Machine-learning estimates, not calculations

ML-r2SCAN+rVV10 gives Ag(111) deposited on In2O3(01−12) (corundum structure) (remark: this method failed a lab check: a work of adhesion's change between two substrates) a work of separation of 1.3 J/m².
ML-r2SCAN+rVV10 predicts that C2/m Ta2Te3(20-1) on Cmcm TaB(010) has a work of separation of 1.98 J/m².
ML-r2SCAN+rVV10 predicts that orthorhombic RbO(011) grown on cubic CeO2(111) has a work of separation of 0.45 J/m².
ML-r2SCAN+rVV10 gives cubic CuBr(110) grown on cubic CdF2(110) a work of separation of 0.59 J/m².
ML-r2SCAN+rVV10 predicts that hexagonal SrAg5(10-10) grown on tetragonal WSi2(001) has a work of separation of 2.11 J/m².
ML-r2SCAN+rVV10 predicts that RuAl(110) deposited on Sn-ended Ti2SnC(0001) (211 MAX structure) (remark: this method has passed no lab check, and failed one on pairs that react) has a work of separation of 3.05 J/m².
ML-r2SCAN+rVV10 predicts that L12 HfIr3(111) grown on cubic Li2Se(111) (remark: this method failed a lab check: work of separation) has a work of separation of 1.04 J/m².
ML-r2SCAN+rVV10 gives CoAl(110) deposited on V2C(111) (ζ-Fe2N structure) (remark: this method has passed no lab check, and failed one on pairs that react) a work of separation of 3.38 J/m².